# Surrogate-model predictions (not first-principles results)

SrF2(110)/HoN(100), coincidence cell 2 by ML-r2SCAN+rVV10 with HSE06 band edges (remark: 4f levels left out) => valence offset (film less substrate) -6.0 eV
PbTe(110)/AlGaAs2(100) [zincblende (110)] by ML-r2SCAN+rVV10 with HSE06 band edges => valence offset (film less substrate) 0.0 eV
GdAlO3(001)/BP(110) by ML-r2SCAN+rVV10 with HSE06 band edges (remark: 4f levels left out) => valence offset (film less substrate) -3.9 eV
MgBr2(0001)/NaScO2(0001) by ML-r2SCAN+rVV10 with HSE06 band edges => valence offset (film less substrate) -4.5 eV
Mg2NF(001)/SiS2(010) by ML-r2SCAN+rVV10 with HSE06 band edges => valence offset (film less substrate) 2.3 eV
ZrS3(001)/InOF(100) by ML-r2SCAN+rVV10 with HSE06 band edges => valence offset (film less substrate) 1.6 eV
In2Ge2O7(111)/trigonal La2O3(0001) by ML-r2SCAN+rVV10 with HSE06 band edges => valence offset (film less substrate) -1.1 eV
MgCl2(0001)/SrSb2O6(11-20) by ML-r2SCAN+rVV10 with HSE06 band edges => valence offset (film less substrate) -0.2 eV